Estimated by a model fitted to DFT

1. wurtzite GaN (space group P63mc), nearest-neighbour configuration of Ca substituting for Ga and a single Ba atom replacing Ga: ML-HSE06 complex binding energy, Ba_Ga(+1) + Ca_Ga(0) → Ba_Ga–Ca_Ga(+1) 0.69 eV
2. hexagonal La2O3 (space group P-3m1), F_O-Zr_La pair: ML-estimated HSE06 binding energy, neutral complex from neutral partners 0.58 eV
3. YOF, Cd on interstitial sites [+2], rhombohedral: ML-estimated HSE06 migration barrier 1.41 eV
4. 2H-MoS2 (space group P63/mmc), Se on S's site next to interstitial vanadium (V, which isn't a vacancy): ML-HSE06 hybrid DFT (remark: shallow levels aren't counted) (2+/+) defect level above the top of the valence band 0.8 eV
5. monoclinic HfO2, I on the O sublattice and the As_Hf substitutional defect on neighbouring sites: surrogate HSE06 defect-pair binding energy for As_Hf(+1) + I_O(+1) → As_Hf–I_O(+2) 1.08 eV
6. wurtzite AlN (space group P63mc), single Na atom replacing Al immediately neighbouring Li on the Al sublattice: surrogate HSE06 binding energy (positive if they attract) (Li_Al(-1) + Na_Al(-1) → Li_Al–Na_Al(-2)) 0.22 eV
7. SiC, diffusing As interstitials, q = 0, 4H: ML-estimated r2SCAN hopping barrier for long-range diffusion 1.61 eV
8. InP (space group F-43m), -2 state of vacancy-assisted Mo on In sites (with V_In), zinc-blende: ML-estimated r2SCAN migration barrier 1.93 eV
9. bixbyite Y2O3, one K atom in an interstitial position in the first coordination shell of substitutional Si on the Y site: estimated HSE06 (remark: shallow levels aren't counted) ε(+2/0) measured down from the conduction band edge 1.27 eV
10. alpha-quartz SiO2 (space group P3221), complex of a V_O vacancy and a Na atom at an interstitial site: ML-predicted HSE06 reaction energy gain for v_O(+2) + Na_i(+1) → v_O–Na_i(+3) -1.63 eV
11. β-Si3N4, nearest-neighbor pair of a vacancy on the nitrogen site and iron at a silicon site: surrogate HSE06 pair binding energy at total charge -3 0.98 eV
12. diamond cubic Si, bismuth substitutional adjacent to a vanadium interstitial defect: ML-hybrid DFT (HSE06) complex binding energy (positive = bound) for Bi_Si^{+} + vanadium_i^{0} ⇌ (Bi_Si-vanadium_i)^{+} 0.25 eV
13. rutile SnO2 (space group P42/mnm), V_Sn vacancy paired with a cobalt atom at an interstitial site: ML-HSE06 defect-pair binding energy for v_Sn(-1) + Co_i(+2) → v_Sn–Co_i(+1) 3.97 eV
14. Ge (germanium), complex of a substitutional Bi atom and a substitutional vanadium atom: estimated HSE pair binding energy for Bi<sub>Ge</sub> (q = +1) + vanadium<sub>Ge</sub> (q = -1) → (Bi<sub>Ge</sub>–vanadium<sub>Ge</sub>) (q = 0) (positive means attraction) 0.77 eV
15. zircon-type ZrSiO4, Mn on Zr's site next to a vacancy of Si: ML-HSE06 binding energy (positive if they attract) (between neutral defects) 0.75 eV
16. GeO2 (space group P3121), Cr migration by the interstitial mechanism, α-quartz, charge +1: surrogate r2SCAN migration barrier 0.32 eV